# Values estimated by a neural network for materials that may not exist

| crystal | space group | case | functional | frequency at which the normalised accumulated lattice thermal conductivity reaches 90% [1/cm] |
|---|---|---|---|---|
| hexagonal ordered W0.5Mo1.5OS3 | P-6m2 | temperature: 300 K | ML-r2SCAN+rVV10 | 177 |